Machine-learning estimates, not calculations

ML-r2SCAN+rVV10 gives TaB2(10-12) (P6/mmm) on LaCu2(0001) (P6/mmm) a W_sep of 3.47 J/m^2.
ML-r2SCAN+rVV10 predicts that ScSi(111) (Cmcm) on BaPdS2(010) (Cmcm) (remark: this method failed a lab check: work of separation) has a W_sep of 0.99 J/m^2.
ML-r2SCAN+rVV10 predicts that CaO(100) (Fm-3m) on ZnSnF6(11-20) (R-3) has a W_sep of 0.87 J/m^2.
ML-r2SCAN+rVV10 predicts that NdSe2(100) (P21/c) on SrTiO3(100) (Pm-3m) has a W_sep of 0.91 J/m^2.
ML-r2SCAN+rVV10 gives NaInSe2(10-14) (R-3m) on Mg2GeO4(110) (Fd-3m) a W_sep of 1.09 J/m^2.
ML-r2SCAN+rVV10 gives P63/mmc Zn(0001) on Pm-3m YMg(111) a W_sep of 2.06 J/m^2.
ML-r2SCAN+rVV10 gives Nb2B3(010) (Cmcm) on W5Si3(100) (I4/mcm) a W_sep of 2.92 J/m^2.
ML-r2SCAN+rVV10 gives CdSe(10-10) (P63mc) on SrNiF6(10-10) (R-3m) a W_sep of 0.56 J/m^2.
ML-r2SCAN+rVV10 predicts that TbMg(110) (Pm-3m) on BaO(100) (Fm-3m) (remark: this method failed a lab check: work of separation) has a W_sep of 0.94 J/m^2.
ML-r2SCAN+rVV10 predicts that Ga(010) bonded to CaMoO4(001) (remark: this method failed a lab check: a work of adhesion's change between two substrates) has a W_sep of 0.52 J/m^2.
ML-r2SCAN+rVV10 gives AgMg(110) bonded to IrO2(101) (remark: this method has passed no lab check, and failed one on pairs that react) a W_sep of 2.77 J/m^2.
ML-r2SCAN+rVV10 gives ZrTe(10-11) (P-6m2) on GaGeTe(0001) (R-3m) (remark: this method failed a lab check: work of separation) a W_sep of 0.89 J/m^2.
ML-r2SCAN+rVV10 gives ZrRu(100) (Pm-3m) on AlF3(01-12) (R-3c) (remark: this method failed a lab check: work of separation) a W_sep of 1.31 J/m^2.
ML-r2SCAN+rVV10 gives Pt2Ge(10-10) (P-62m) on TiW(100) (Fd-3m) [bcc (100)] a W_sep of 5.01 J/m^2.
ML-r2SCAN+rVV10 gives Pt2B(0001) (P63/mmc) on V2B3(010) (Cmcm) a W_sep of 4.54 J/m^2.
ML-r2SCAN+rVV10 predicts that RuAl(110) bonded to V2C(111) (remark: this method has passed no lab check, and failed one on pairs that react) has a W_sep of 3.94 J/m^2.
ML-r2SCAN+rVV10 gives Fe2B(001) (I4/mcm) on Ni3Si(100) (Pm-3m) a W_sep of 6.23 J/m^2.
ML-r2SCAN+rVV10 gives Fm-3m NbN(100) on F-43m ZnTe(110) (remark: this method failed a lab check: work of separation) a W_sep of 0.72 J/m^2.
ML-r2SCAN+rVV10 gives Sb2S3(100) (Pnma) on Sb2Te3(0001) (R-3m) a W_sep of 0.22 J/m^2.
ML-r2SCAN+rVV10 gives V8N(100) (P42/mnm) on CaS(100) (Fm-3m) (remark: this method failed a lab check: work of separation) a W_sep of 1.55 J/m^2.
ML-r2SCAN+rVV10 predicts that Ta3S2(010) (Aem2) on Zr2InN(0001) (P63/mmc) has a W_sep of 2.32 J/m^2.
ML-r2SCAN+rVV10 predicts that YGa2(10-11) (P6/mmm) on ZrTe2(0001) (P-3m1) has a W_sep of 0.74 J/m^2.
ML-r2SCAN+rVV10 gives TaSb2(20-1) (C2/m) on Ti3Al(10-10) (P63/mmc) a W_sep of 3.03 J/m^2.
ML-r2SCAN+rVV10 predicts that PdSe2(001) (Pbca) on ZnTe(110) (F-43m) has a W_sep of 0.25 J/m^2.